ML-r²SCAN+rVV10 predicts that the single-layer WSSe (Se side down)/VTe$_{2}$ interface has a unrelaxed work of separation of 0.3 J/m².

ML-r²SCAN+rVV10 gives the single-layer SnS$_{2}$/Tl(0001) interface a unrelaxed work of separation of 0.6 J/m².